Estimated by a model fitted to DFT

At the estimated DFT-HSE06 level, a pair made of lutetium replacing hafnium and fluorine replacing oxygen in polar orthorhombic HfO2 (No. 29) (remark: shallow levels aren't counted) shows a (0/2-) thermodynamic transition level above the valence band edge of 5.62 eV.